Machine-learning estimates, not calculations

Task: estimate the ML-predicted HSE06 result for F on the N sublattice and the As-on-N substitution side by side in wurtzite GaN.
Answer: charge-conserving binding energy for As_N(0) + F_N(0) → As_N–F_N(0) 0.84 eV

Task: estimate the ML-HSE06 result for a complex of the P_Si substitutional defect and the Na interstitial at nearest-neighbour separation in alpha-quartz SiO2 in P3221.
Answer: binding energy at E_F = the valence band's top -1.29 eV